Surrogate-model predictions

At the ML-predicted HSE06 level, Ca on Hf's site next to Ca on Hf's site in monoclinic HfO2 shows a pair binding energy at total charge -2 of 0.86 eV.

According to ML-estimated HSE06, the Y_Ga-V_N complex in wurtzite GaN [P63mc] has a binding energy with pair and constituents neutral of 0.85 eV.

According to ML-HSE06, interstitial Cr paired with a F atom at an interstitial site in alpha-quartz SiO2 [P3221] has an energy released by the reaction Cr_i(+2) + F_i(-1) → Cr_i–F_i(+1) of 3.08 eV.